Machine-learning estimates, not calculations

1. Nb5Te4(110) (I4/m) with a HoAs(100) (Fm-3m) overlayer: ML-estimated r2SCAN+rVV10 interface separation energy 0.72 J/m^2
2. Pm-3m NdZn(110) on Im-3m Ta(100): ML-estimated r2SCAN+rVV10 interface separation energy 2.92 J/m^2
3. K(110) bonded to C49-type TiSi2(001): ML-estimated r2SCAN+rVV10 (remark: this method has passed no lab check, and failed one on pairs that react) work of interfacial separation per unit area 0.8 J/m^2
4. LaCuO3(01-12) (R-3c) with a Ti2GaN(0001) (P63/mmc) overlayer: ML-estimated r2SCAN+rVV10 interface separation energy 8.51 J/m^2